Estimated by a model fitted to DFT

formula, theory, remark, result
Fm-3m MgSe(100) on F-43m ZnSe(110), surrogate r2SCAN+rVV10, -, work of separation (WoS) 0.58 J/m2
NbIr3(110)/hexagonal C(0001) interface, surrogate r2SCAN+rVV10, -, work of separation (WoS) 0.99 J/m2
Au(100)/W2C(010) interface, surrogate r2SCAN+rVV10, -, work of separation (WoS) 3.36 J/m2
AgMg(110) on In2O3(11−20) (corundum structure), surrogate r2SCAN+rVV10, this method failed a lab check: a work of adhesion's change between two substrates, interfacial cleavage energy 1.75 J/m2
La2O2Te(103)/tetragonal GeO2(110) interface, surrogate r2SCAN+rVV10, -, work of separation (WoS) 1.05 J/m2
K(110)/C-terminated antiperovskite-structured Ti3AlC(111), surrogate r2SCAN+rVV10, "this method has passed no lab check, and failed one on pairs that react", interfacial cleavage energy 1.27 J/m2
Pd(111)/β-YF3-structured YF3(010), surrogate r2SCAN+rVV10, this method failed a lab check: a work of adhesion's change between two substrates, interfacial cleavage energy 0.52 J/m2
Li3PO4(101)/monoclinic Al2O3(100) interface, surrogate r2SCAN+rVV10, -, work of separation (WoS) 0.87 J/m2
CaF2(111)/CaMoO4(112) interface, surrogate r2SCAN+rVV10, -, work of separation (WoS) 0.72 J/m2
Ti5Se4(100)/Ta2GaC(0001) interface, surrogate r2SCAN+rVV10, -, work of separation (WoS) 2.13 J/m2
Pb(001) on MgWO4(−111) (wolframite structure), surrogate r2SCAN+rVV10, this method failed a lab check: a work of adhesion's change between two substrates, interfacial cleavage energy 0.36 J/m2
Pt(111)/KMgF3(110) interface, surrogate r2SCAN+rVV10, this method failed a lab check: work of separation, work of separation (WoS) 0.57 J/m2
C2/m Ni3Sn4(100) on R-3m CaCN2(11-20), surrogate r2SCAN+rVV10, this method failed a lab check: work of separation, work of separation (WoS) 1.1 J/m2
P63/m LaBr3(10-10) on R-3m B6O(0001), surrogate r2SCAN+rVV10, -, work of separation (WoS) 0.5 J/m2
R-3c LaCuO3(01-12) on P-421c Pd4Se(001), surrogate r2SCAN+rVV10, -, work of separation (WoS) 2.45 J/m2
Zr(0001)/TaAs(001) interface, surrogate r2SCAN+rVV10, -, work of separation (WoS) 4.47 J/m2